Cu2AuGeTe4 (space group I-42m) by ML-DFT (r2SCAN) -> daylight transmittance of a 10 nm film 51.5 %